Calculated results with some random noise added

monoclinic HfO2, interstitial Cu as a nearest neighbour of Sr substituting for Hf by approximate HSE06 (remark: the host may rearrange around Sr_Hf–Cu_i(-3)) → -1/-3 charge-state transition energy above the VBM 5.31 eV